A fitted model's guesses for materials that may not exist:

[ML-r2SCAN+rVV10] SiSnGeTe2Se2 [P-4]: effective mass (holes) = 0.56 m0
[ML-r2SCAN] Ba3YRu2O9 [Cm]: effective mass (holes) = 10.0 m0
[ML-r2SCAN+U+rVV10] MgCoCl5 [C2/c]: effective mass (holes) = 3.7 m0
[ML-r2SCAN] Cu2Nb4O11 [Cc, monoclinic]: effective mass (holes) = 7.4 m0
[ML-r2SCAN] MgIn2As4PbO16 [Fmm2, orthorhombic]: effective mass (holes) = 3.6 m0
[ML-r2SCAN] ThCr2H8S [P1, triclinic]: effective mass (holes) = 5.4 m0
[ML-r2SCAN] Ni2CrSiO4 [I-42m, tetragonal]: effective mass (holes) = 5.5 m0
[ML-r2SCAN] Be3WN4 [Pnma]: effective mass (holes) = 1.26 m0